compound & space group & theory & C13 [GPa] \\
\hline
Cs3O8Ta & I-42m, No. 121 & ML-DFT (r2SCAN) & 21 \\
KMn2S2 & I4/mmm, No. 139 & ML-DFT (r2SCAN) & 18 \\
Rh4Y3Zn2 & C2/m, No. 12 & ML-DFT (r2SCAN) & 88 \\
CuLi3S7Sn & P63, No. 173 & ML-DFT (r2SCAN) & 23 \\
As3SiTa2 & P-4m2, No. 115 & ML-DFT (r2SCAN) & 91 \\
C6H7As3OSe & P-1, No. 2 & ML-r2SCAN+rVV10 & 8 \\
Ba3Sr2MnMo3Au4 & P3m1 & ML-DFT (r2SCAN) & 21 \\
Ca2AuCu2Mg3 & P63/mmc & ML-DFT (r2SCAN) & 31 \\
AsCaF5 & Pbcm, No. 57 & ML-DFT (r2SCAN) & 25 \\
Ni5SiZn & P4/mmm, No. 123 & ML-DFT (r2SCAN) & 168 \\
Mg3Se2Te & Immm, No. 71 & ML-DFT (r2SCAN) & 34 \\
Pd(N3)3 & P-1 & ML-r2SCAN+rVV10 & 14 \\
CuGa3Ir4 & I4/mmm, No. 139 & ML-DFT (r2SCAN) & 203 \\
Mo3Re2C4 & P63/mmc & ML-DFT (r2SCAN) & 187 \\
CeTi3S6 & R-3 & ML-DFT (r2SCAN) & 35 \\
Ba2Ge & Pnma, No. 62 & ML-DFT (r2SCAN) & 15 \\